Values estimated by a neural network for possibly hypothetical materials

With ML-r²SCAN, we obtain for orthorhombic Cr5MnAl6 in Cmmm a real relative permittivity (n² − k²) at 633 nm of 6.1.